Machine-learning estimates, not calculations

baddeleyite-type HfO2, Lu at a site normally held by Hf next to one Mo atom in place of a host Hf atom | ML-predicted HSE06 | binding energy for all-neutral constituents 3.05 eV